Estimated by a model fitted to DFT

- HfZrO4 [Pc], complex of sulfur at an oxygen site and strontium on the hafnium site, an ordered alloy: ML-predicted HSE06 (remark: shallow levels aren't counted) -2/-3 level, VBM-referenced 5.58 eV
- wurtzite AlN, C_N substitution paired with a cadmium atom occupying an aluminum site: ML-HSE06 (remark: shallow levels aren't counted) energy of the -1/-2 transition above the valence band top 3.02 eV
- bixbyite In2O3, extra, interstitial Ni atom beside Te replacing an O atom: surrogate HSE06 (remark: shallow levels aren't counted) +2/+1 charge-state transition energy above the VBM 2.12 eV
- monoclinic Ga2O3, Al on Ga's site next to As on Ga's site: estimated HSE06 (remark: shallow levels aren't counted) transition level above valence band (+2/0) 2.9 eV